# Machine-learning estimates for possibly hypothetical materials (not first-principles results)

When Tl₆CaS₄ (space group P6₃mc, No. 186) is calculated with ML-r²SCAN+rVV10 shifted to the HSE06 gap, the ideal solar cell efficiency η (thickness L = 0.5 μm, direct absorption) is 20.8 %.

We ran ML-r²SCAN with HSE06 band edges on a native oxygen interstitial (Oᵢ) in SmSb₃O₉ (space group Cmcm, No. 63) (in the growth that favours it most) (remark: further charges may be stable) and found that its energy of formation for net charge +1 with the electron chemical potential at the VBM is 1.58 eV.